Approximate values: calculated results with some random noise added.

For Sc migration by the vacancy mechanism in ZrO2 (P21/c, monoclinic, on Zr's site, paired with a vacancy of Zr, charge -5) (remark: The guest and the vacancy have formal charges of one sign, so they may repel, and be kept together only by the definition), the migration energy barrier along the [0 0 1] direction at the approximate r2SCAN meta-GGA level of theory is 2.88 eV.
The migration energy barrier along the [0 0 1] direction that approximate HSE06 hybrid DFT assigns to interstitial Hf diffusion in α-quartz germanium(IV) oxide (P3121, no. 152, charge state +2) (remark: The program warned of excitonic_instability at the lowest form or on the highest hop, so an electronic state may not be the lowest; At the highest saddle the closed shell isn't the lowest electronic state) is about 2.81 eV.
The entry for Cu_i at the Ge/Si(111) heterointerface (1.95×10¹⁴ per cm²) (remark: another sort of site lies lower) records the approximate r2SCAN meta-GGA ΔE_seg (bulk Ge → interface) as about -0.6 eV.
The approximate r2SCAN (VASP, relaxed, k points: 4) functional places the electron Schottky barrier shift ΔφBn for Ga_Si at the a-Ti0.50Si0.50/Si contact (plane 3, site 1, 4 Si neighbours, sample 1) at 0.2 eV.
The minimum segregation energy for K-doped Ag at 550 K, according to approximate r2SCAN meta-GGA, is about -0.97 eV.
We report the approximate r2SCAN (VASP, relaxed) segregation energy ΔE_seg vs. bulk for C for Si in the film (site 10, with 4 Ti and 4 Si as neighbours) at a contact of amorphous Ti0.33Si0.67 on Si, sample 3 as about -0.97 eV.
Entry for interstitial Si diffusion in AlN (aluminium nitride) (charge state +4) (remark: r2SCAN's barrier changed by +0.40 eV from the smaller supercell to the larger, so it may not be converged in the cell's size): approximate r2SCAN meta-GGA upper bound on the 3D migration barrier = 2.90 eV.
Modelling F migration by the interstitial mechanism in TaC (Fm-3m, rock-salt) with approximate r2SCAN meta-GGA, one finds that the barrier to long-range migration in three dimensions is 1.5 eV.
The approximate r2SCAN meta-GGA data give the rigid work of separation for a Zr3Ir/Al2O3 stack (remark: a learned potential made the glass) as 3.47 J/m2.
